Machine-learning estimates, not calculations

silicon, Se at a Si site next to a Cu atom at an interstitial site by ML-predicted HSE06 (remark: shallow levels aren't counted) => E_C − ε(+2/+1) 1.03 eV
ZnTe, S substituting Te and migrating via a Te vacancy [0], zinc-blende by estimated r2SCAN => migration barrier 2 eV
bulk 2H-MoS2, complex of a Be atom at an interstitial site and a Cu interstitial by ML-HSE06 (remark: shallow levels aren't counted) => +1/0 thermodynamic level (from VBM) 1.23 eV
beta-Ga2O3, complex of an interstitial N atom and one Sn atom in place of a host Ga atom at nearest-neighbour separation by ML-predicted HSE06 => binding energy when E_F lies at mid-gap -0.33 eV
HfO2 (space group Pca21), nearest-neighbor pair of Se in place of one O atom and Mo replacing a Hf atom by surrogate HSE06 (remark: shallow levels aren't counted) => transition level above valence band (+1/0) 3.2 eV
wurtzite GaN, single Te atom replacing N with Nb at a site normally held by Ga as its nearest neighbour by estimated HSE06 => energy gain upon Nb_Ga(0) + Te_N(+1) → Nb_Ga–Te_N(+1) 0.61 eV
h-BN (space group P63/mmc), Si on N's site next to Ta on B's site by ML-estimated HSE06 => pair binding energy (Si_N(-1) + Ta_B(0) → Si_N–Ta_B(-1)) 1.47 eV
ZnSe (space group F-43m), silicon migration by the vacancy mechanism, zinc-blende, on Se's site, paired with a vacancy of Se, charge -2 by ML-estimated r2SCAN => energy barrier for diffusion (excluding formation) 2.44 eV
zinc-blende ZnS, Pt interstitial in charge state +1 by surrogate HSE06 => migration barrier 0.49 eV
monoclinic ZrO2, Fe on Zr's site next to Si on O's site by ML-estimated HSE06 => binding energy for Fe_Zr(-1) + Si_O(+2) → Fe_Zr–Si_O(+1) 2.5 eV
zinc-blende GaSb, Ta interstitial with charge 0 by ML-estimated r2SCAN => hopping barrier for long-range diffusion 1.43 eV
SrTiO3 (space group I4/mcm), I migration by the vacancy mechanism, tetragonal, on O's site, paired with a vacancy of O, charge +3 by ML-HSE06 => migration barrier 1.14 eV
fluorite CeO2, O vacancy beside Re substituting for Ce by ML-predicted HSE06 => charge-conserving binding energy for Re_Ce(+1) + v_O(+2) → Re_Ce–v_O(+3) 0.23 eV
α-quartz SiO2 (space group P3221), one Sr atom in place of a host Si atom adjacent to a single Hf atom replacing Si by estimated HSE06 => binding energy with the Fermi level at the valence band's top 0.74 eV
AlAs (space group F-43m), Sn on interstitial sites [+2], zinc-blende by surrogate r2SCAN => hopping barrier for long-range diffusion 1.46 eV
InP (space group F-43m), vanadium migration by the interstitial mechanism, zinc-blende, charge +1 by ML-hybrid DFT (HSE06) => migration barrier 1.06 eV
bixbyite Y2O3, 1NN complex of Cd substituting for Y with Zn at a site normally held by Y by estimated HSE06 => stabilization energy of the pair in Cd_Y(0) + Zn_Y(+1) → Cd_Y–Zn_Y(+1) 0.93 eV
α-Al2O3 (space group R-3c), nearest-neighbor pair of an extra, interstitial C atom and La on the Al site by ML-HSE06 => binding energy of the pair in charge state +2 0.73 eV
diamond-cubic Ge, nearest-neighbor pair of Ti in place of one Ge atom and Si replacing a Ge atom by ML-HSE06 => complex binding energy for total charge 0 -0.01 eV
ZrSiO4 (space group I41/amd), Hf migration by the interstitial mechanism, zircon-type, charge +2 by ML-r2SCAN => rate-limiting migration barrier 0.62 eV
SiGe, ordered as zinc blende (the real alloy is random), Pt on Ge's site next to Ru on Ge's site by surrogate HSE06 (remark: shallow levels aren't counted) => E_C − ε(0/-1) 0.21 eV
3C-SiC, Al at a C site beside Ag on the Si site by estimated HSE06 => energy released by the reaction Ag_Si(0) + Al_C(+2) → Ag_Si–Al_C(+2) 2.53 eV
wurtzite ZnO (space group P63mc), Be_Zn substitution next to an O vacancy by estimated HSE06 => pair binding energy at total charge 0 -0.2 eV
diamond, F occupying one C site with one N atom in an interstitial position as its nearest neighbour by ML-HSE06 (remark: shallow levels aren't counted) => ε(+2/+1) referenced to the valence band edge 0.59 eV